Approximate values: calculated results with some random noise added.

Going by approximate PBE0, the E_b for S_O^{0} + Ti_Hf^{2-} → (S_O-Ti_Hf)^{2-} (energy released on pairing) for a defect pair of sulfur replacing oxygen and titanium replacing hafnium in baddeleyite-type hafnium dioxide should be about 0.96 eV.
Checked the approximate DFT (r2SCAN) Gibbs free energy of grain boundary segregation for molybdenum in titanium at 550 K and got about -0.45 eV.
Checked the approximate hybrid DFT (HSE06) E_b for neutral defects (energy released on pairing) for a defect pair of beryllium replacing aluminum and silicon replacing aluminum in zinc-blende aluminium arsenide and got 2.82 eV.
We report the approximate DFT (r2SCAN) E(d = 3.74 Å) − E(nearest pair) for q = 0 (lowest found) for a defect pair of carbon replacing nitrogen and germanium replacing gallium in wurtzite gallium(III) nitride as 0.80 eV.
The migration energy (E_m) for three-dimensional transport obtained with approximate DFT (r2SCAN) for interstitial fluorine diffusion in fcc gold is about 0.23 eV.
For the energy barrier for migration within the (0 0 1) plane of interstitial zinc diffusion in hexagonal lanthanum(III) oxide (neutral), approximate hybrid DFT (HSE06) yields about 0.47 eV.
[approximate hybrid DFT (HSE06)] The segregation energy from bulk AlN for Mn in place of Al or Ga at the interface of AlN on GaN(0001) (2.85×10¹⁴ per cm²) (remark: a nearly equal site gives another shift) is 0.05 eV.
The short answer is that the approximate hybrid DFT (HSE06) E_b for neutral defects (energy released on pairing) for a defect pair of magnesium replacing hafnium and strontium replacing hafnium in baddeleyite-type hafnium dioxide (remark: the host may rearrange around Mg_Hf–Sr_Hf(0); the host may rearrange around Sr_Hf(0)) is 1.05 eV.
The E(d = 3.08 Å) − E(nearest pair) for q = +2 (lowest found) that approximate DFT (r2SCAN) assigns to O on N's site next to Ti on Al's site in wurtzite AlN (P63mc) is about -0.1 eV.
For a system consisting of vacancy-assisted diffusion of substitutional tin on rhodium sites in fcc metallic rhodium, the approximate DFT (r2SCAN) activation energy for diffusion is 3.7 eV.
For GaAs/Al0.625Ga0.375As on GaAs(001), we find the approximate HSE06 + spin-orbit coupling ΔE_v (first layer relative to the second layer) to be 0.05 eV.
Next is a-Si0.7Ca0.3O1.7 on a GaAs substrate (remark: a learned potential made the glass; this method failed its lab check), where approximate r2SCAN with hybrid band edges puts the ΔE_v (semiconductor relative to the insulator) at 4.73 eV.
With exchange and correlation described by approximate PBE0, the E_b for B_Si^{-} + B_Si^{0} → (B_Si-B_Si)^{-} (energy released on pairing) for a defect pair of boron replacing silicon and boron replacing silicon in α-quartz silicon dioxide is 0.8 eV.
